Estimates for ideal, clean interfaces

When Ba₃GeO(010)/ferroelectric orthorhombic ZrO₂(110) is calculated with ML-r²SCAN+rVV10, the work of separation (WoS) is 1.38 J m-2.